Q: What does ML-r2SCAN+rVV10 give for Hg₂TeO₃ [Ccce]?
A: The cohesive energy of the solid is 2.79 eV/atom.

Task: estimate the ML-DFT (r2SCAN) result for Al₂₀MgMn₂ [I4/mmm].
Answer: cohesive energy of the solid 3.50 eV/atom

Q: What does ML-r2SCAN+rVV10 give for Si₂GeAsP₃ [Pnma]?
A: The cohesive energy of the solid is 3.99 eV/atom.

Q: What does ML-DFT (r2SCAN) give for CuIn8O8 [Fm-3m]?
A: The cohesive energy of the solid is 4.04 eV/atom.

Q: What does ML-DFT (r2SCAN) give for Co₂La₂P₂As [C2/m]?
A: The cohesive energy of the solid is 4.96 eV/atom.

Q: What does ML-DFT (r2SCAN) give for CaPo [P6₃/mmc]?
A: The cohesive energy of the solid is 3.69 eV/atom.

Q: What does ML-DFT (r2SCAN) give for BaGeP2 [P41212]?
A: The cohesive energy of the solid is 3.91 eV/atom.

Task: estimate the ML-DFT (r2SCAN) result for YBiO₃ [Pna2₁].
Answer: cohesive energy of the solid 5.52 eV/atom